Surrogate-model predictions

Calculations on the tetragonal W₅Si₃(101)/rhombohedral IrF₃(011̄2) interface with estimated r2SCAN+rVV10 (remark: this method failed a lab check: work of separation) yield an interface separation energy of 3.05 J/m².

With estimated r2SCAN+rVV10, we obtain for the cubic LaRh₂(110)/antifluorite Ir₂P(110) interface an interface separation energy of 3.86 J/m².

With estimated r2SCAN+rVV10, we obtain for the tetragonal Sr₄As₂O(001)/tetragonal Cs₂HgO₂(001) interface an interface separation energy of 0.5 J/m².

Calculations on the bcc V(110)/AlB2-type YSi₂(112̄0) interface with estimated r2SCAN+rVV10 yield an interface separation energy of 3.41 J/m².

With estimated r2SCAN+rVV10, we obtain for the cubic LaPt₂(110)/rhombohedral LaAlO₃(112̄0) interface (remark: this method failed a lab check: work of separation) an interface separation energy of 1.98 J/m².

Calculations on the cubic CsPbCl₃(100)/cubic SrSe(100) interface with estimated r2SCAN+rVV10 yield an interface separation energy of 0.52 J/m².

Calculations on the hexagonal Ti₂AlC(0001)/orthorhombic BaSi₂O₅(100) interface with estimated r2SCAN+rVV10 (remark: this method failed a lab check: work of separation) yield an interface separation energy of 0.44 J/m².

With estimated r2SCAN+rVV10, we obtain for the tetragonal CuGaSe₂(110)/tetragonal SrAu₂O₄(110) interface an interface separation energy of 1.36 J/m².

With estimated r2SCAN+rVV10, we obtain for Im-3m Na(110) on P63/mmc Ti2AlN(0001) an interface separation energy of 1.61 J/m².

Calculations on the hexagonal FeSn(202̄1)/orthorhombic HfSi(210) interface with estimated r2SCAN+rVV10 yield an interface separation energy of 2.28 J/m².

Calculations on the hexagonal Hf(101̄0)/hexagonal Dy(101̄0) interface with estimated r2SCAN+rVV10 yield an interface separation energy of 2.76 J/m².

Calculations on the rhombohedral Ni₃C(101̄4)/rock-salt TbTe(100) interface with estimated r2SCAN+rVV10 yield an interface separation energy of 2.44 J/m².

With estimated r2SCAN+rVV10, we obtain for the tetragonal HfH₂(101)/hexagonal YCuO₂(101̄0) interface (remark: this method failed a lab check: work of separation) an interface separation energy of 1.3 J/m².

Calculations on I-42d CdSnAs2(100) on Fm-3m LiBr(100) with estimated r2SCAN+rVV10 yield an interface separation energy of 0.19 J/m².

Calculations on the CrB-type NiB(111)/tetragonal ZrO₂(001) interface with estimated r2SCAN+rVV10 (remark: this method failed a lab check: work of separation) yield an interface separation energy of 0.84 J/m².

With estimated r2SCAN+rVV10, we obtain for I4/mcm Mo5Si3(101) on P63/mmc Tc(0001) an interface separation energy of 5.06 J/m².

Calculations on AgMg(110) deposited on LaInO₃(001) (orthorhombic perovskite type) with estimated r2SCAN+rVV10 (remark: this method failed a lab check: a work of adhesion's change between two substrates) yield a work of interfacial separation per unit area of 1.76 J/m².

Calculations on Pt(111) on ReB2(10−10) (rhenium diboride structure) with estimated r2SCAN+rVV10 (remark: this method has passed no lab check, and failed one on pairs that react) yield a work of interfacial separation per unit area of 4.61 J/m².

With estimated r2SCAN+rVV10, we obtain for the orthorhombic Ru₂Si(001)/orthorhombic InI(111) interface (remark: this method failed a lab check: work of separation) an interface separation energy of 1.32 J/m².

With estimated r2SCAN+rVV10, we obtain for the rhombohedral KHoS₂(0001)/rhombohedral InSe(0001) interface an interface separation energy of 0.23 J/m².

Calculations on the monoclinic Pt₅Se₄(001)/orthorhombic Au₂O₃(110) interface with estimated r2SCAN+rVV10 (remark: this method failed a lab check: work of separation) yield an interface separation energy of 1.39 J/m².

With estimated r2SCAN+rVV10, we obtain for the tetragonal V₅Si₃(100)/hexagonal Tc(0001) interface an interface separation energy of 5.16 J/m².

Calculations on the CsCl-type TbZn(100)/tetragonal ZnGeAs₂(100) interface with estimated r2SCAN+rVV10 (remark: this method failed a lab check: work of separation) yield an interface separation energy of 2.73 J/m².

With estimated r2SCAN+rVV10, we obtain for the orthorhombic HfSi(001)/tetragonal Nb₅Se₄(110) interface an interface separation energy of 1.51 J/m².

With estimated r2SCAN+rVV10, we obtain for Ti(0001) deposited on Mo-ended Mo₃Si(110) (A15 type) (remark: this method has passed no lab check, and failed one on pairs that react) a work of interfacial separation per unit area of 5.19 J/m².

With estimated r2SCAN+rVV10, we obtain for the D022 NbGa₃(001)/tetragonal Zr₃Ge(100) interface an interface separation energy of 3.28 J/m².

With estimated r2SCAN+rVV10, we obtain for the fluorite-type HgF₂(110)/tetragonal K₂HgO₂(001) interface an interface separation energy of 0.69 J/m².

Calculations on the rock-salt HgPo(110)/cubic LaZn(110) interface with estimated r2SCAN+rVV10 yield an interface separation energy of 2.14 J/m².

Calculations on the cubic ZrN(100)/fcc Pt(100) interface with estimated r2SCAN+rVV10 yield an interface separation energy of 4.32 J/m².

Calculations on the cubic RuAl(111)/cubic ThN(100) interface with estimated r2SCAN+rVV10 yield an interface separation energy of 3.8 J/m².

With estimated r2SCAN+rVV10, we obtain for Pm-3m CoGa(111) on F-43m BeTe(111)A (remark: this method failed a lab check: work of separation) an interface separation energy of 2.26 J/m².

Calculations on the 1:2 ordered perovskite Ba₃MgNb₂O₉(101̄2)/cubic BaSnO₃(100) interface with estimated r2SCAN+rVV10 yield an interface separation energy of 1.47 J/m².